ML-r²SCAN+rVV10 with HSE06 band edges gives Zn(0001) on In2O3(110) (bixbyite structure) an Ec − EF at the interface of -0.2 eV.

ML-r²SCAN+rVV10 with HSE06 band edges gives Mo(110) on HfGeO4(001) (scheelite structure) an Ec − EF at the interface of 1.9 eV.